RbZn<sub>4</sub>AsO<sub>7</sub> [#186] / ML-DFT-r2SCAN / mean lattice thermal conductivity with one isotope of each element at 300 K by the Boltzmann equation in r2SCAN: 4.4 W/(m K)
Cr2Se2S [P-1] / ML-r2SCAN+rVV10 / bulk modulus: 74 GPa
AlSc/a-Al<sub>2</sub>O<sub>3</sub> interface, with 7 O/nm² at the interface / ML-DFT-r2SCAN (remark: a learned potential made the glass; this method failed a lab check) / effective work function: 3.33 eV
KNbO<sub>3</sub>/CaZr<sub>x</sub>Ti<sub>1−x</sub>O<sub>3</sub> (x = 0.75) heterostructure, coherently strained to (001)-oriented PbZr<sub>0.75</sub>Ti<sub>0.25</sub>O<sub>3</sub> / an ML model of a dielectric-dependent hybrid + spin-orbit coupling (remark: this method failed a lab check) / hole barrier from the first layer into the second: 0.55 eV
Sb<sub>4</sub>(P<sub>2</sub>Se<sub>6</sub>)<sub>3</sub> [#14] / ML-DFT-HSE06 / estimated band gap: 2.13 eV
calcium acid pyrophosphate (CaH<sub>2</sub>P<sub>2</sub>O<sub>7</sub>) [#15], substitutional lanthanum impurity at the calcium site / ML-DD-RSH-CAM (remark: further charges may be stable) / transition level above valence band (+1/0): 8.47 eV
intermetallic ZrCo<sub>2</sub>Sn<sub>2</sub> [#59] / ML-DFT-r2SCAN / bulk modulus: 123 GPa
Ta<sub>2</sub>NbW<sub>3</sub>S<sub>12</sub> (tantalum niobium tungsten sulfide) [#4] / ML-DFT-r2SCAN / energy of formation: -1.04 eV per atom
amorphous W<sub>0.52</sub>Na<sub>0.32</sub>Ti<sub>0.16</sub>O<sub>x</sub> / ML-DFT-r2SCAN (remark: a learned potential made the glass) / static dielectric constant: 10.7
Ba5Pt2O9 [P321], Cl on O's site / ML-DFT-HSE06 (remark: further charges may be stable) / transition level above valence band (0/-1): 1.85 eV
intermetallic Sn<sub>2</sub>Pt<sub>3</sub>HfAl<sub>4</sub> [#115] / ML-DFT-r2SCAN / bulk modulus: 131 GPa
Mn<sub>2</sub>AuNaO<sub>6</sub> (manganese gold sodium oxide) [#225] / ML-DFT-r2SCAN / static permittivity: 33.7